Estimates, from a fitted model

For each compound: ML-estimated electron effective mass [m₀]; ML-estimated Young's modulus E [GPa]; ML-estimated forbidden gap [electron volts]; ML-estimated Debye temperature Θ_D [K]; ML-estimated shear modulus [GPa]
BeAg2Bi2SeS4, 0.258 52 1.2 200 20.1
LiIn5Te8, 0.158 32 1.1 160 12.7
Hg2Bi3Br3O5, 0.328 55 2.6 180 21.2
P2O, 0.94 35 2.5 310 15.0
CaP (calcium monophosphide), 0.352 80 1.1 410 33.6
In0.35Ga0.65N, 0.150 220 2.2 520 88
InSb0.99Bi0.01, 0.0138 54 0.17 200 21.9
CaHg2SO6, 0.474 61 3.7 250 23.5